formula, space group, functional, remark, minimum lattice thermal conductivity κ_min [W/m·K]
NiPtGaAl, "Pmmm, orthorhombic", ML-DFT-r2SCAN, "probably metallic, and in good metals electrons carry most of the heat", 0.9